Rough figures, taken from calculations and perturbed at random

crystal	symmetry	system	theory	remark	result
wurtzite AlN	P63mc	O on N's site next to interstitial N	approximate HSE	O_N–N_i(+2) is lower with its parts further apart; the host may rearrange around O_N–N_i(+2)	binding energy Eb (positive if bound) for (O_{N}–N_{i})^2+ formed from O_{N}^+ + N_{i}^+ -1.08 eV
tetragonal hafnium orthosilicate	I4_1/amd	Br_{i} migration, zircon-type, q = -1	approximate HSE	In r2SCAN a form with the displaced host atom further from the guest, or the host further rearranged, lies up to 1.1 eV below the lowest compact form	migration energy along [0 0 1] 0.28 eV
monoclinic gallia	-	vacancy–vacancy complex (VO–VO)	approximate HSE	v_O–v_O(+4) has rearranged away from the named sites	(2+/4+) transition level above the valence band 2.13 eV
sphalerite zinc(II) selenide	-	vacancy–vacancy complex (VSe–VZn)	approximate HSE	the host may rearrange around v_Se–v_Zn(+2)	(+/2+) double donor level above the valence band 0.44 eV
rutile GeO2	P42/mnm	Si on Ge's site next to a vacancy of Ge	approximate HSE	Si_Ge–v_Ge can rearrange into a lower defect; v_Ge can rearrange into a lower defect	binding energy Eb (positive if bound) for (Si_{Ge}–V_{Ge})^2- formed from Si_{Ge}^0 + V_{Ge}^2- 0.25 eV
low quartz (silicon dioxide)	-	vacancy–vacancy complex (VO–VO)	approximate HSE	v_O–v_O(+4) may not be converged; v_O–v_O(+2) may not be converged	(2+/4+) transition level above the valence band 2.7 eV
diamond cubic Si	Fd-3m	Sn on Si's site next to interstitial C	approximate HSE	-	binding energy Eb (positive if bound) for EF at the VBM 0.37 eV
tetragonal zirconium orthosilicate	I4_1/amd	fluorine–lanthanum complex (FO–LaZr)	approximate HSE	-	binding energy Eb (positive if bound) for EF at the VBM 0.02 eV
orthorhombic hafnium dioxide	Pca2_1	fluorine–hydrogen complex (F_{O}–H_{i})	approximate HSE	-	binding energy Eb (positive if bound) for (F_{O}–H_{i})^2+ formed from F_{O}^+ + H_{i}^+ 0.06 eV
rhombohedral lanthanum aluminum oxide	R-3c	magnesium–magnesium complex (MgAl–MgAl)	approximate HSE	the host may rearrange around Mg_Al–Mg_Al(+1)	binding energy Eb (positive if bound) for (Mg_{Al}–Mg_{Al})^+ formed from Mg_{Al}^0 + Mg_{Al}^+ 0.52 eV
monoclinic IGZO	P2/m	lithium–fluorine complex (Li_{Zn}–F_{i}), ordered alloy	approximate HSE	Li_Zn–F_i can rearrange into a lower defect	(2-/-) double acceptor level above the valence band 1.42 eV
4H-silicon carbide	P6_3mc	boron–phosphorus complex (BSi–PC)	approximate HSE	B_Si–P_C(0) can rearrange into a lower defect	binding energy Eb (positive if bound) for neutral defects 4.28 eV
cubic magnesia	Fm-3m	Cr_{i} migration, rock-salt, q = +3, unpaired electrons: 3	approximate r²SCAN	1 of the search's elastic bands or relaxations gave no result, which could hide a lower path; In r2SCAN a form with the displaced host atom further from the guest, or the host further rearranged, lies up to 0.8 eV below the lowest compact form	Em (3D) 1.32 eV
monoclinic zirconium oxide	-	aluminum–hydrogen complex (Al_{Zr}–H_{i})	approximate HSE	-	binding energy Eb (positive if bound) for neutral defects 5.13 eV
BN	F-43m	Br migration by the interstitial mechanism, zinc-blende, charge -1	approximate HSE	-	Em (3D) 3.96 eV
hexagonal titanium	P6_3/mmc	N_{i} migration, hcp	approximate r²SCAN	-	Em (3D) 2.48 eV
cubic cadmium telluride	-	arsenic–arsenic complex (AsTe–AsTe)	approximate HSE	a lower state of As_Te–As_Te(+1) may be missing; the host may rearrange around As_Te(+1)	binding energy Eb (positive if bound) for (As_{Te}–As_{Te})^+ formed from As_{Te}^0 + As_{Te}^+ 0.85 eV
hexagonal molybdenum(IV) sulfide	P6_3/mmc	Ar_{i} migration, bulk 2H, q = 0	approximate r²SCAN	r2SCAN's barrier changed by -0.35 eV from the smaller supercell to the larger, so it may not be converged in the cell's size	migration barrier in the (0 0 1) plane 1.23 eV
germanium-I	-	nitrogen–hydrogen complex (N_{Ge}–H_{i})	approximate HSE	-	binding energy Eb (positive if bound) for (N_{Ge}–H_{i})^0 formed from N_{Ge}^- + H_{i}^+ 2.07 eV
wurtzite ZnO	P63mc	vacancy of Zn next to a vacancy of Zn	approximate HSE	v_Zn–v_Zn(-4) may not be converged	binding energy Eb (positive if bound) for (V_{Zn}–V_{Zn})^4- formed from V_{Zn}^2- + V_{Zn}^2- -1.28 eV
cubic yttrium(III) oxide	-	zirconium–zirconium complex (ZrY–ZrY)	approximate HSE	-	binding energy Eb (positive if bound) for neutral defects 0.29 eV
fluorite calcium fluoride	-	yttrium–fluorine complex (Y_{Ca}–F_{i})	approximate HSE	the host may rearrange around Y_Ca–F_i(-2); the host may rearrange around Y_Ca(-1)	binding energy Eb (positive if bound) for (Y_{Ca}–F_{i})^2- formed from Y_{Ca}^- + F_{i}^- -0.44 eV
cubic gallium(III) phosphide	F-43m	Pt_{i} migration, zinc-blende, q = 0	approximate HSE	-	Em (3D) 0.79 eV
cubic metallic rhodium	Fm-3m	rhodium-vacancy-assisted migration of rhodium-site nickel, fcc	approximate r²SCAN	-	Em (3D) 1.78 eV